Machine-learning estimates for materials that may not exist.

compound & space group & case & theory & migration barrier [eV] \\
\hline
silica (SiO2) & P42/mnm & vacancy-mediated O self-diffusion, ion charge: -2, path: the easiest & ML-r²SCAN on a learned potential's paths & 2.20 \\